{"compound": "monoclinic LaZr₂TaO₈ (lanthanum zirconium tantalum oxide)", "space_group": "P2/c", "system": "(010)-oriented surface", "method": "ML-r2SCAN meta-GGA", "ionization potential [eV]": 7.1}